{"compound": "Mo16Pd3Pt2", "space_group": "P42/m", "method": "ML-DFT-r2SCAN", "ρλ product along the best axis [×10⁻¹⁶ Ω m²]": 12.0}
{"compound": "Sc3Ag2In", "space_group": "P4/mmm", "method": "ML-DFT-r2SCAN", "ρλ product along the best axis [×10⁻¹⁶ Ω m²]": 13.0}
{"compound": "SrIr2GeSi", "space_group": "I4mm", "method": "ML-DFT-r2SCAN", "ρλ product along the best axis [×10⁻¹⁶ Ω m²]": 16.0}
{"compound": "LaCo2AgGa2", "space_group": "P-3m1", "method": "ML-DFT-r2SCAN", "ρλ product along the best axis [×10⁻¹⁶ Ω m²]": 19.8}
{"compound": "CuNiPd6Pt5", "space_group": "P3m1", "method": "ML-DFT-r2SCAN", "ρλ product along the best axis [×10⁻¹⁶ Ω m²]": 5.80}
{"compound": "HfTi2ZnN", "space_group": "P4/mmm", "method": "ML-DFT-r2SCAN", "ρλ product along the best axis [×10⁻¹⁶ Ω m²]": 16.2}
{"compound": "Mg5TiNb5Mo2Rh3", "space_group": "Pm", "method": "ML-DFT-r2SCAN", "ρλ product along the best axis [×10⁻¹⁶ Ω m²]": 16.7}
{"compound": "Ti3Se2", "space_group": "I4/mmm", "method": "ML-r2SCAN+rVV10", "ρλ product along the best axis [×10⁻¹⁶ Ω m²]": 17.0}
{"compound": "La3Al10Ga3Ag5", "space_group": "P-3m1", "method": "ML-DFT-r2SCAN", "ρλ product along the best axis [×10⁻¹⁶ Ω m²]": 19.5}
{"compound": "Ca3Mg9As4Pt4", "space_group": "C2/m", "method": "ML-r2SCAN+rVV10", "ρλ product along the best axis [×10⁻¹⁶ Ω m²]": 23.6}
{"compound": "Y29Si14B3C7", "space_group": "I4/mmm", "method": "ML-DFT-r2SCAN", "ρλ product along the best axis [×10⁻¹⁶ Ω m²]": 42.4}
{"compound": "NdW4", "space_group": "P4/mbm", "method": "ML-DFT-r2SCAN", "ρλ product along the best axis [×10⁻¹⁶ Ω m²]": 11.3}
{"compound": "ScNi2Al3", "space_group": "P4/mmm", "method": "ML-DFT-r2SCAN", "ρλ product along the best axis [×10⁻¹⁶ Ω m²]": 9.8}
{"compound": "Sr2HfZn3", "space_group": "Cm", "method": "ML-DFT-r2SCAN", "ρλ product along the best axis [×10⁻¹⁶ Ω m²]": 17.4}
{"compound": "Co2RhTa3", "space_group": "P4/mmm", "method": "ML-DFT-r2SCAN", "ρλ product along the best axis [×10⁻¹⁶ Ω m²]": 9.1}
{"compound": "Mg3Zr2Al3Zn4", "space_group": "P31m", "method": "ML-DFT-r2SCAN", "ρλ product along the best axis [×10⁻¹⁶ Ω m²]": 19.1}